Estimates, from a fitted model

For each compound: ML-estimated workfunction [electron-volts]; ML-estimated enthalpy of formation from the elements [eV per atom]; ML-estimated melting point [K]; ML-estimated room-temperature thermal conductivity [W/(m K)]; ML-estimated bulk modulus B [GPa]
Pr₀.₉₄Lu₀.₀₆B₅.₈₇ = 3.12, -0.50, 2900, 65, 170
Ir₃C = 5.51, -0.01, 2100, 28.8, 350
LuScO₃ (lutetium scandium oxide) = 4.11, -3.91, 2400, 3.33, 180
BaEu4RuO9 = 3.91, -2.97, 2000, 2.03, 130
Tb₀.₂Ho₀.₈ (P6₃/mmc, #194) = 3.14, -0.09, 1500, 8.5, 40
Hf₃Tl₈SiSe₃S₉ = 4.52, -0.92, 1000, 0.385, 28
Ge₂Se₃ = 5.25, -0.34, 790, 2.05, 21
S₀.₃V₀.₇ = 3.82, -0.73, 1900, 5.1, 170